At the ML-r²SCAN with HSE06 band edges level, YC₂/ZnSe(001) (remark: this method failed a lab check) shows an n-type Schottky barrier of 0.49 eV.
According to ML-r²SCAN with HSE06 band edges, the point defect S_F in barium magnesium tetrafluoride (space group Cmc2₁) (remark: further charges may be stable) has an acceptor ionization energy (-/0) of 4.49 eV.
At the ML-r²SCAN level, intermetallic Mg₃Ti₃Cr₇ (space group P3̄m1) shows an unscreened plasma frequency of 2.12 eV.
According to ML-r²SCAN, a neutral O vacancy in LiCrO2 (space group P63/mmc) (O-rich) has a defect formation energy of 5.55 eV.
According to ML-r²SCAN+rVV10, amorphous Ga36Sn9Te55 (remark: a learned potential made the glass) has a mass density of 5.49 g/cm3.
At the ML model of a dielectric-dependent hybrid + spin-orbit coupling level, the LaSc₀.₅Al₀.₅O₃/SrSnO₃ heterojunction grown on KTaO₃(001) (remark: this method failed a lab check) shows a valence band discontinuity ΔEv (positive if higher in the first layer) of 0.69 eV.
At the ML-PBE0 level, CaHf(ScO₃)₂ (space group R3̄) (remark: without LO-TO splitting) shows an ω_max(Γ) of 673 1/cm.
At the ML-HSE level, Ce2Fe2As3PO16 (space group P-1) shows an estimated band-gap energy of 2.20 eV.
According to an ML model of the study of adsorption in HSE06 (starting from r²SCAN+rVV10's structures), the (110) surface of Mo2Co3 (space group I4/mmm) has an E_ads of CO (HSE06) of -2.16 eV.
At the ML-r²SCAN+rVV10 level, the (2-1-11) surface of Se6GeSb (space group P31m) shows a surface energy of 0.23 J m-2.
According to ML-r²SCAN with HSE06's shift, 69.3HfO₂·30.7La₂O₃ glass (remark: a learned potential made the glass; this method failed a lab check) has an estimated optical band gap Eg from the Tauc plot of 5.41 eV.
At the ML-r²SCAN+rVV10 with HSE06 band edges level, single-layer MoSSe (S side down) in contact with V(110) (remark: this method failed a lab check) shows an n-type Schottky barrier of 0.77 eV.